Estimated by a model fitted to DFT

Q: What does ML-HSE06 give for a complex of a single F interstitial and N at an interstitial site at nearest-neighbour separation in monoclinic HfO2?
A: The binding energy with the Fermi level at the host's own trapped hole's level is 0.46 eV.